Q: What does ML-r²SCAN give for a-SiO2–Sc2O3–MgO (58 mol% SiO2, 23.5 mol% Sc2O3, 18.5 mol% MgO) (remark: a learned potential made the glass)?
A: The estimated gap with tail states is 4.30 eV.

Task: estimate the ML-HSE result for amorphous As71Sc29 oxynitride with 11% N (remark: a learned potential made the glass).
Answer: estimated gap with tail states 4.05 eV

Q: What does ML-r²SCAN give for amorphous Si69Ta21Al10 oxynitride with 21% N (remark: a learned potential made the glass)?
A: The estimated gap with tail states is 2.69 eV.

Task: estimate the ML-r²SCAN result for amorphous Se74La26 oxynitride with 13% N (remark: a learned potential made the glass).
Answer: estimated gap with tail states 2.80 eV

Task: estimate the ML-HSE result for a-Se52Si22S17Ga9 (remark: a learned potential made the glass).
Answer: estimated gap without tail states 2.73 eV

Task: estimate the ML-HSE result for a-Si0.4Y0.32La0.28O1.43N0.18 (remark: a learned potential made the glass).
Answer: estimated gap with tail states 4.70 eV

Q: What does ML-HSE give for a-Te89Ga11 (remark: a learned potential made the glass)?
A: The estimated gap without tail states is 1.15 eV.

Q: What does ML-r²SCAN give for amorphous Mg37Si35Al28 oxide (remark: a learned potential made the glass)?
A: The estimated gap with tail states is 4.18 eV.

Q: What does ML-HSE give for amorphous La77Si23 oxide (remark: a learned potential made the glass)?
A: The estimated gap with tail states is 5.16 eV.

Task: estimate the ML-r²SCAN result for a-Al2O3–La2O3–TiO2–SiO2 (42 mol% Al2O3, 36.6 mol% La2O3, 12.5 mol% TiO2, 8.9 mol% SiO2) (remark: a learned potential made the glass).
Answer: estimated gap with tail states 3.75 eV

Q: What does ML-HSE give for a-Si0.57La0.43O1.3N0.32 (remark: a learned potential made the glass)?
A: The estimated gap with tail states is 4.56 eV.

Q: What does ML-r²SCAN give for a-La2O3–Al2O3–SiO2 (42.7 mol% La2O3, 39.1 mol% Al2O3, 18.2 mol% SiO2) (remark: a learned potential made the glass)?
A: The estimated gap with tail states is 4.18 eV.

Task: estimate the ML-HSE result for amorphous Ge18Si4S72Se6 (remark: a learned potential made the glass).
Answer: estimated gap without tail states 3.11 eV

Task: estimate the ML-HSE result for amorphous Si55La23Al22 oxide (remark: a learned potential made the glass).
Answer: estimated gap with tail states 5.71 eV

Q: What does ML-r²SCAN give for amorphous Sb51Ti27La22 oxynitride with 20% N (remark: a learned potential made the glass)?
A: The estimated gap with tail states is 2.35 eV.

Task: estimate the ML-r²SCAN result for amorphous Ir72Y28 oxide (remark: a learned potential made the glass).
Answer: estimated gap with tail states 2.63 eV

Task: estimate the ML-r²SCAN result for amorphous Ta36Si32Al32 oxide (remark: a learned potential made the glass).
Answer: estimated gap with tail states 3.75 eV

Q: What does ML-HSE give for a-Si0.94La0.06O1.43N0.36 (remark: a learned potential made the glass)?
A: The estimated gap with tail states is 4.70 eV.

Q: What does ML-HSE give for amorphous Ti44F37Mg19 oxide (remark: a learned potential made the glass)?
A: The estimated gap with tail states is 4.11 eV.

Task: estimate the ML-HSE result for a-Se73Si17Te10 (remark: a learned potential made the glass).
Answer: estimated gap without tail states 2.20 eV

Task: estimate the ML-r²SCAN result for a-Ta2O5–Al2O3–SiO2 (44 mol% Ta2O5, 39.4 mol% Al2O3, 16.5 mol% SiO2) (remark: a learned potential made the glass).
Answer: estimated gap with tail states 3.77 eV

Q: What does ML-r2SCAN+D3 give for a-As43S28Se17Te12 (remark: a learned potential made the glass)?
A: The estimated gap without tail states is 1.59 eV.

Q: What does ML-HSE give for a-Se52As38S10 (remark: a learned potential made the glass)?
A: The estimated gap without tail states is 2.24 eV.

Task: estimate the ML-HSE result for a-Si0.57Sr0.34Mg0.09O1.32N0.16 (remark: a learned potential made the glass).
Answer: estimated gap with tail states 4.59 eV